AlAs(110) (F-43m) on a CaHCl(001) (P4/nmm) substrate / ML-r²SCAN+rVV10 with HSE06 band edges / valence band offset Ev(AlAs) − Ev(CaHCl) 1.8 eV
amorphous Ge17In9As9S65 / ML-r²SCAN with HSE06's shift (remark: a learned potential made the glass; this method failed a lab check) / estimated Tauc band gap 2.4 eV
Re3K2S6 [C2/c], pair of Re_K and K_Re antisite defects, charge: 0 / ML-r2SCAN / swap energy ΔE_swap for two nearby atoms 5.6 eV
Ga2Fe5 [C2/c] / ML-vdW-DF-cx / estimated bandgap energy 0.0 eV
ordered Ba0.5Ca0.5F [P-3m1], (10-14)-oriented surface / ML-RPBE / C adsorption energy (RPBE) 3.4 eV
largely disordered Mg3Ba gate electrode on Al2O3, with 4.5 interfacial O atoms per nm² / ML-r2SCAN (remark: a learned potential made the glass; this method failed a lab check) / effective work function of the metal on the dielectric 3.0 eV
monolayer Sb2Te3 on Ni(111) / ML-r²SCAN+rVV10 with HSE06 band edges (remark: this method failed a lab check) / φBn -0.3 eV
InTi2(PO4)3 [R-3c] / ML-HSE06 / estimated bandgap energy 3.3 eV
Cs2MgSnSe4 [I-42m] / ML-r²SCAN+rVV10 / κL (avg., isotopically pure, 300 K, r2SCAN-BTE) 1.4 W/mK
RbSbF6 [R-3] / ML-r2SCAN / B0 16 GPa
InSiTe3(0001) (P-31m)/GdVO4(001) (P2/c) junction / ML-r²SCAN+rVV10 (remark: this method failed a lab check) / ideal work of separation (W_sep) 0.3 J m-2
Ag [P6_3/mmc], isolated Sn solute atom / ML-r2SCAN / enthalpy of dissolution of the solute from its elemental form 0.0 eV
ordered Hf0.25Ti0.75O2 [P2/c] / ML-r2SCAN / B0 205 GPa
Cu8Fe4O3F21 [Cmc2_1] / ML-r²SCAN+U / elastic shear modulus 34 GPa
P-3m1 Nd2O2Se(0001) on R-3m BaTiF6(11-20) / ML-r²SCAN+rVV10 (remark: this method failed a lab check) / ideal work of separation (W_sep) 0.6 J m-2
RbCrSe2O8 [P-3] / ML-HSE06 / estimated bandgap energy 4.8 eV
Sr2Ba3Si2N6 [C2/c] / ML-r2SCAN / κL (avg., isotopically pure, 300 K, r2SCAN-BTE) 2.1 W/mK
RbHgNO3Cl2 [P6_3/mmc] / ML-r²SCAN+rVV10 / elastic shear modulus 7 GPa
RhSi(100) (P2_13)/CuRhO2(01-12) (R-3m) junction / ML-r²SCAN+rVV10 (remark: this method failed a lab check) / ideal work of separation (W_sep) 2.1 J m-2
amorphous C88H5Mg7 at 2.943 g/cm³ / ML-r²SCAN+rVV10 (remark: a learned potential made the glass) / E-modulus 539 GPa
a-P53Te47 / ML-r²SCAN+rVV10 (remark: a learned potential made the glass) / ΔE_form 0.2 eV per atom
Ag3AsS4 [Pmn2_1], Ca at the S position (Ca(S)), Δμ at the growth limit of lowest defect ΔHf / ML-r²SCAN with HSE06 band edges (remark: further charges may be stable) / formation energy for EF in the middle of the band gap 2.1 eV
ordered CuInSe0.5S1.5 [C2], vacancy on the Cu sublattice (V(Cu)) / ML-DD-RSH-CAM (remark: further charges may be stable) / (−/0) CTL above the VBM 0.1 eV
Zn [I4/mmm], isolated Si solute atom / ML-r2SCAN / enthalpy of dissolution of the solute from its elemental form 0.9 eV